Estimated by a model fitted to DFT

tetragonal NbPd₃ (112)/L12 CuAu₃ (100) stack
functional: ML-r2SCAN+rVV10
ideal work of separation (W_sep): 3.38 J/m2

SrF₂ (110)/Mg (0001) interface
functional: ML-r2SCAN+rVV10
remark: this method failed a lab check: a work of adhesion's change between two substrates
separation work: 0.41 J/m2

hexagonal Mg (0001)/L12 HfIr₃ (111) stack
functional: ML-r2SCAN+rVV10
ideal work of separation (W_sep): 3.04 J/m2

hexagonal LaGa₂ (0001)/cubic TiRu (111) stack
functional: ML-r2SCAN+rVV10
ideal work of separation (W_sep): 4.41 J/m2

HfN (001)/Ti (0001) interface
functional: ML-r2SCAN+rVV10
remark: this method has passed no lab check, and failed one on pairs that react
separation work: 3.64 J/m2

tetragonal LaOF (101)/cubic Rb₂O (111) stack
functional: ML-r2SCAN+rVV10
ideal work of separation (W_sep): 0.32 J/m2

rock-salt NdTe (100)/rhombohedral PdCoO₂ (011̄2) stack
functional: ML-r2SCAN+rVV10
ideal work of separation (W_sep): 2.13 J/m2

tetragonal Hf₃Te₂ (001)/rhombohedral Al₂O₃ (112̄3) stack
functional: ML-r2SCAN+rVV10
remark: this method failed a lab check: work of separation
ideal work of separation (W_sep): 0.51 J/m2

Mo₅Si₃ (101)/Pb (111) interface
functional: ML-r2SCAN+rVV10
remark: this method has passed no lab check, and failed one on pairs that react
separation work: 1.9 J/m2

monoclinic CuAl (112̄)/orthorhombic CaCl₂ (100) stack
functional: ML-r2SCAN+rVV10
remark: this method failed a lab check: work of separation
ideal work of separation (W_sep): 0.49 J/m2

bcc Na (100)/tetragonal Ta₄N₅ (100) stack
functional: ML-r2SCAN+rVV10
ideal work of separation (W_sep): 1.25 J/m2

CsCl-type ThTe (111)/hexagonal ZrB₂ (0001) stack
functional: ML-r2SCAN+rVV10
ideal work of separation (W_sep): 4.02 J/m2

tetragonal CuAu (101)/orthorhombic FeAl₃Si₂ (100) stack
functional: ML-r2SCAN+rVV10
ideal work of separation (W_sep): 2.74 J/m2

hexagonal NbB₂ (0001)/fluorite-type PrH₂ (111) stack
functional: ML-r2SCAN+rVV10
ideal work of separation (W_sep): 2.92 J/m2

cubic LaSe (100)/monoclinic Ni₃Sn₄ (100) stack
functional: ML-r2SCAN+rVV10
ideal work of separation (W_sep): 1.9 J/m2

orthorhombic Pd₂B (110)/cubic VN (100) stack
functional: ML-r2SCAN+rVV10
ideal work of separation (W_sep): 1.69 J/m2

La(111) on Nb-ended Nb2AlC(0001) (211 MAX structure)
functional: ML-r2SCAN+rVV10
remark: this method has passed no lab check, and failed one on pairs that react
separation work: 3.09 J/m2

P63/mcm Zr5Si3(10-10) on P63/mmc Ta2GaC(0001)
functional: ML-r2SCAN+rVV10
ideal work of separation (W_sep): 4.68 J/m2

P21/c MoO2(010) on R-3 ZnSnF6(01-12)
functional: ML-r2SCAN+rVV10
remark: this method failed a lab check: work of separation
ideal work of separation (W_sep): 0.88 J/m2

hexagonal Ta₄AlC₃ (0001)/trigonal SiO₂ (101̄0) stack
functional: ML-r2SCAN+rVV10
remark: this method failed a lab check: work of separation
ideal work of separation (W_sep): 3.31 J/m2

hexagonal AlB₂ (0001)/fcc Pt (110) stack
functional: ML-r2SCAN+rVV10
ideal work of separation (W_sep): 5.87 J/m2

Fm-3m PrH2(111) on Pm-3m LiTl(110)
functional: ML-r2SCAN+rVV10
ideal work of separation (W_sep): 1.05 J/m2

hexagonal Be (0001)/tetragonal BaTiO₃ (100) stack
functional: ML-r2SCAN+rVV10
remark: this method failed a lab check: work of separation
ideal work of separation (W_sep): 1.4 J/m2

hexagonal WN (101̄2)/cubic CuBr (110) stack
functional: ML-r2SCAN+rVV10
remark: this method failed a lab check: work of separation
ideal work of separation (W_sep): 1.7 J/m2

cubic PdCu₃ (110)/B2 YAg (110) stack
functional: ML-r2SCAN+rVV10
ideal work of separation (W_sep): 3.61 J/m2

cubic PbSe (110)/rhombohedral KLaS₂ (101̄4) stack
functional: ML-r2SCAN+rVV10
ideal work of separation (W_sep): 0.53 J/m2

B20 PdGa (100)/cubic Nb₃Al₂C (100) stack
functional: ML-r2SCAN+rVV10
ideal work of separation (W_sep): 3.23 J/m2

Pu2C3-type Y₂C₃ (100)/cubic IrP₃ (100) stack
functional: ML-r2SCAN+rVV10
remark: this method failed a lab check: work of separation
ideal work of separation (W_sep): 2.47 J/m2

fcc Co (100)/half-Heusler TmNiSb (110) stack
functional: ML-r2SCAN+rVV10
remark: this method failed a lab check: work of separation
ideal work of separation (W_sep): 2.98 J/m2

cubic ZrRu (110)/tetragonal Mo₃B₂ (100) stack
functional: ML-r2SCAN+rVV10
ideal work of separation (W_sep): 4.63 J/m2

cubic Sc₃InN (111)/orthorhombic AlInN₂ (010) [wurtzite (10-10)] stack
functional: ML-r2SCAN+rVV10
remark: this method failed a lab check: work of separation
ideal work of separation (W_sep): 3.27 J/m2

orthorhombic HfSi (001)/tetragonal Mn₂Au (001) stack
functional: ML-r2SCAN+rVV10
ideal work of separation (W_sep): 3.1 J/m2